# ML estimates for materials that may not exist (not first-principles results)

With ML-r2SCAN, we obtain for the Ga3MnSc2 (21-31) surface (space group R-3m, no. 166) a vacuum work function of 3.76 eV.

Calculations on gold substituting for magnesium in WMg3N4 (space group Pmn21, no. 31) with ML-HSE06 (remark: further charges may be stable) yield a transition level ε(+/0) measured from the VBM of 0.97 eV.

Calculations on the γ-Mg2GeO4 (110)/cubic Si (100) heterointerface, lattice match 3 with ML-r²SCAN+rVV10 with HSE06 band edges yield a valence band offset (Mg2GeO4 relative to Si) of -3.49 eV.

Calculations on ScMgB3O7 (space group Cmme, no. 67) with ML-r2SCAN yield a static relative permittivity of 11.2.

With ML-r²SCAN+rVV10 with HSE06 band edges, we obtain for P3121 Te(10-10) on Pna21 BeSiN2(010) a valence band offset (Te relative to BeSiN2) of 2.55 eV.

Calculations on Na2S2O7 (space group Pna21, no. 33) with ML-r2SCAN yield a predicted energy gap of 6.25 eV.

With ML-r²SCAN+U, we obtain for BaV2O8Se (space group Pnma, no. 62) a modulus of rigidity of 26.2 GPa.

With ML-r²SCAN with HSE06 band edges, we obtain for Ag3Sn on top of N-terminated diamond (111) (remark: this method failed a lab check) an electron barrier height of 0.46 eV.